Machine-learning estimates

Formula  Symmetry  Case  Theory  Remark  Result
InNa3Se6Tm2  C2/m, No. 12  substitutional zirconium impurity at the thulium site, in the growth that favours it most  ML-r²SCAN+rVV10 with HSE06 band edges  further charges may be stable  defect formation energy with EF halfway between the VBM and CBM -0.23 eV
(11-20)-oriented t-platinum dibismuthide surface  -  -  ML-r2SCAN  -  workfunction 4.17 eV